Estimates, from a fitted model

compound | ML-estimated CTE [10⁻⁶/K]
SrAl2GeS6 11
YZn13 20
CsSrI3 38
GaNaO6Zr2 9
Al4Ga9As13 5.9
Zr0.89Ho0.11O1.943 9
Yb6Pb8OF32 16
Lu5.4Dy0.6FeSb2 12